## SrTi0.75Ge0.25O3/K0.5Na0.5NbO3 on Ba0.5Ca0.5TiO3(001)
an ML model of a dielectric-dependent hybrid+SOC results
remark: this method failed a lab check
conduction band offset Ec(K₀.₅Na₀.₅NbO₃) − Ec(SrTi₀.₇₅Ge₀.₂₅O₃): -0.66 eV